{"formula": "C7H13I3O5", "sg": "P2_1", "xc": "ML-r2SCAN+rVV10", "hole mass [m_e]": 4.9}
{"formula": "pyrochlore neodymium hafnate", "xc": "ML-r²SCAN", "hole mass [m_e]": 1.53}
{"formula": "RaBaHfSnO6", "sg": "F-43m", "xc": "ML-r²SCAN", "hole mass [m_e]": 2.16}
{"formula": "Mg4Zn2TeSeO12", "sg": "P21/c", "xc": "ML-r²SCAN", "hole mass [m_e]": 4.3}
{"formula": "PbTm2S4", "sg": "Pnma", "xc": "ML-r²SCAN", "hole mass [m_e]": 1.41}
{"formula": "AcMg3P3", "sg": "R-3", "xc": "ML-r2SCAN+rVV10", "hole mass [m_e]": 0.78}
{"formula": "Ga5Sb4P", "sg": "R3", "xc": "ML-HSE06 with spin-orbit coupling where it matters, averaged at 300 K, over all directions", "mean hole mass in HSE06 [mₑ]": 0.252}
{"formula": "InAl2N3", "sg": "Cmc21", "xc": "ML-r2SCAN, averaged at 300 K, over all directions", "mean hole mass [mₑ]": 1.66}
{"formula": "ScCl2F", "sg": "P63/mmc", "xc": "ML-r2SCAN+rVV10", "hole mass [m_e]": 1.61}
{"formula": "CsK2Se3", "sg": "Fm-3m", "xc": "ML-r2SCAN+rVV10", "hole mass [m_e]": 3.4}
{"formula": "Mg2NiSe3", "sg": "P63/mcm", "xc": "ML-r²SCAN", "hole mass [m_e]": 1.08}
{"formula": "Sn4GeS5", "sg": "I4", "xc": "ML-r²SCAN", "hole mass [m_e]": 0.182}
{"formula": "ZnCdPtO4", "sg": "P-1", "xc": "ML-r²SCAN", "hole mass [m_e]": 2.06}
{"formula": "C3H4ON2S", "sg": "P-1", "xc": "ML-r2SCAN+rVV10", "hole mass [m_e]": 4.9}
{"formula": "Hg2Te3O5", "sg": "P21212", "xc": "ML-r²SCAN", "hole mass [m_e]": 2.32}
{"formula": "TbV3Mo2Se2O16", "sg": "Pm-3m", "xc": "ML-r²SCAN", "hole mass [m_e]": 4.0}
{"formula": "Ba3In2MoO9", "sg": "P-3m1", "xc": "ML-r²SCAN", "hole mass [m_e]": 1.90}
{"formula": "CrSnF7", "sg": "P2/c", "xc": "ML-r2SCAN+U", "hole mass [m_e]": 25.7}
{"formula": "Mg9Ti3V16Ni9O40", "sg": "P21", "xc": "ML-r2SCAN+U", "hole mass [m_e]": 13.1}
{"formula": "strontium hexafluorosilicate", "sg": "R-3", "xc": "ML-r²SCAN", "hole mass [m_e]": 13.9}
{"formula": "Cs3Sr2NpO6", "sg": "C2/m", "xc": "ML-r²SCAN", "hole mass [m_e]": 25.0}
{"formula": "Li3CaMnAlN4", "sg": "R-3", "xc": "ML-r²SCAN", "hole mass [m_e]": 3.04}
{"formula": "Si2SnGe3S3O6", "sg": "P21/m", "xc": "ML-r²SCAN", "hole mass [m_e]": 1.87}
{"formula": "Co2NiAu2F15", "sg": "F222", "xc": "ML-r2SCAN+U", "hole mass [m_e]": 10.7}